Neural-network predictions for known or invented materials (not calculations)

Within ML-r2SCAN with HSE06 band edges, a ScRe2/Si(110) Schottky contact, with Cl segregation (remark: this method failed a lab check) is found to have an electron barrier height of 0.31 eV.

Zn on Sb's site in GaSb [P63mc] was studied in ML-HSE06 (remark: further charges may be stable), where its E(−/0) - E_VBM equals 0.04 eV.

NiRhPtSn [I-4m2] was studied in ML-r2SCAN, where its estimated bandgap energy equals 0.00 eV.

Within an ML model of the study of a defect (r2SCAN, against HSE06's band edges, with one trapped carrier's self-interaction removed), a vacant scandium site (Va_Sc) in cubic Sc2O3 (scandium oxide) [#206] (remark: further charges may be stable) is found to have a mid-gap defect formation energy in the most favourable chemical-potential limit of 2.16 eV.

Tl6Ti2O7 [R-3] (at 300 K) was studied in ML-r2SCAN, where its monoisotopic lattice thermal conductivity equals 0.69 W/m·K.

Within ML-r2SCAN and HSE06, Fr2K3EuAgF10 [P-1] is found to have a high-frequency relative permittivity of 2.25.

monoclinic Ag1 Mn20 O48 Y11 [#5] was studied in ML-r2SCANh, where its enthalpy of formation equals -2.70 eV atom⁻¹.

RuAl(110) on Na2O(110) (antifluorite structure) was studied in ML-r2SCAN+rVV10 with HSE06 band edges, where its electron barrier height equals 0.48 eV.